Machine-learning estimates for possibly hypothetical materials (not calculations).

Q: What does an ML model of the study of adsorption in HSE06 (starting from r2SCAN's structures) give for a (0001) slab of intermetallic Y$_{3}$Fe$_{2}$Cu (P-3m1)?
A: The adsorption energy of OH by HSE06 is -2.11 eV.

Task: estimate the ML-r²SCAN result for hafnium oxide (Hf$_{3}$O$_{4}$) (I-4m2).
Answer: predicted band gap 0.00 eV

Task: estimate the ML-r²SCAN result for Hf$_{4}$BSe$_{5}$ (C2/m) (remark: without LO-TO splitting).
Answer: highest zone-center phonon frequency 527 cm-1

Q: What does ML-r2SCAN+rVV10 give for 1L MoSi$_{2}$N$_{4}$ contacted by Tl(10-10)?
A: The unrelaxed work of separation is 0.30 J/m².

Task: estimate the ML-r²SCAN result for amorphous Zr51Nb49 oxide (remark: a learned potential made the glass).
Answer: static dielectric constant 23.4

Task: estimate the ML-r2SCAN with HSE06's shift result for melt-quenched amorphous Te$_{0.61}$Sb$_{0.31}$Se$_{0.08}$ (remark: a learned potential made the glass; this method failed a lab check).
Answer: predicted Tauc gap 0.61 eV

Task: estimate the ML-r2SCAN+rVV10, without spin-orbit coupling, over all directions result for Cd$_{2}$Zn$_{2}$Te$_{3}$S (C2).
Answer: mean electron effective mass 0.127 m_e

Task: estimate the ML-r2SCAN+rVV10 result for magnesium zirconium chloride (MgZrCl$_{6}$) (C2/m).
Answer: mean electron effective mass 2.28 m_e

Q: What does ML-r²SCAN give for ThPaAs20P4Ru8 (P-1) (temperature: 300)?
A: The mean lattice thermal conductivity with one isotope of each element at 300 K by the Boltzmann equation in r2SCAN is 5.6 W/(m K).

Task: estimate the ML-r²SCAN result for a neutral aluminum vacancy (VAl) in intermetallic AuAl$_{2}$ (P6/mmm) (under aluminum-rich conditions).
Answer: formation energy 1.08 eV

Q: What does ML-r2SCAN+rVV10 give for monolayer WSSe (Se side down) on Pd(111)?
A: The unrelaxed work of separation is 1.16 J/m².

Q: What does ML-r²SCAN give for intermetallic YAuHf (P-62m)?
A: The predicted band gap is 0.00 eV.

Q: What does ML-r²SCAN give for a (111) slab of potassium zirconium fluoride (KZrF$_{5}$) (P-1) (from the bulk band edges)?
A: The ionization energy is 9.25 eV.

Q: What does ML-r²SCAN give for MnSi$_{15}$(CN$_{2}$)$_{8}$N$_{16}$ (P1)?
A: The bulk modulus is 72 GPa.

Q: What does ML-HSE06 give for Ag$_{23}$PbZrSb$_{7}$O$_{32}$ (C2)?
A: The predicted band gap is 1.18 eV.

Task: estimate the ML-r²SCAN result for melt-quenched amorphous Hf$_{0.79}$Ta$_{0.19}$La$_{0.02}$O$_{x}$ (remark: a learned potential made the glass).
Answer: static dielectric constant 19.4

Q: What does ML-HSE06 give for Li3AsO4·8H2O (P1)?
A: The predicted band gap is 6.48 eV.

Q: What does ML-HSE06 give for Ca$_{2}$IrSbS$_{6}$ (P2$_{1}$/c)?
A: The predicted band gap is 1.19 eV.

Task: estimate the ML-r²SCAN result for intermetallic FeCoGa$_{6}$ (Cmmm).
Answer: shear modulus 60 GPa

Task: estimate the ML-r2SCAN with HSE06's shift result for melt-quenched amorphous Ti$_{0.29}$Hf$_{0.27}$Zn$_{0.22}$La$_{0.22}$O$_{1.67}$ (remark: a learned potential made the glass; this method failed a lab check).
Answer: predicted Tauc gap 4.44 eV

Task: estimate the ML-r²SCAN result for a neutral oxygen vacancy (VO) in yttrium bismuth ruthenium oxide (Y$_{16}$Bi$_{15}$RuO$_{48}$) (P1) (under oxygen-rich conditions).
Answer: formation energy 3.40 eV

Q: What does ML-r2SCAN with HSE06 band edges give for an oxygen vacancy (VO) in NdOI (P4/nmm) (at the defect's most favorable μ limit) (remark: further charges may be stable)?
A: The formation energy with Fermi level in mid gap is -0.49 eV.

Task: estimate the ML-r²SCAN result for a dilute solid solution of copper in Fe (P6$_{3}$/mmc).
Answer: heat of solution from its element 0.43 eV

Q: What does ML-r2SCAN+U give for SrZr$_{2}$Si$_{2}$O$_{9}$ (P-6c2) (absolute temperature 300 K)?
A: The isotopically pure lattice thermal conductivity is 2.19 W/(m K).